NbBiRb2O6 [Amm2] | ML-r²SCAN+U and HSE06 | static dielectric constant ε0 27